Estimates for ideal, clean interfaces

We ran ML-estimated r2SCAN+rVV10 on P6$_3$/mcm pentatitanium trisilicide (10$\bar{1}$0)/I$\bar{4}$ Ti$_3$Ge(110) and found that its work per unit area to separate the interface into two free surfaces is 3.82 J/m2.
We ran ML-estimated r2SCAN+rVV10 on ZrPtGe(001) on top of RbLaS2(10-14) (remark: this method failed a lab check: work of separation) and found that its work per unit area to separate the interface into two free surfaces is 0.96 J/m2.
When the B-terminated hafnium diboride (0001)–iridium(111) interface is calculated with ML-estimated r2SCAN+rVV10 (remark: this method has passed no lab check, and failed one on pairs that react), the reversible work per unit area to separate the interface into two free surfaces is 4.86 J/m2.
When Pm$\bar{3}$m Cu$_3$Au(100)/P$\bar{3}$m1 MgO$_2$H$_2$(0001) is calculated with ML-estimated r2SCAN+rVV10 (remark: this method failed a lab check: work of separation), the work per unit area to separate the interface into two free surfaces is 0.45 J/m2.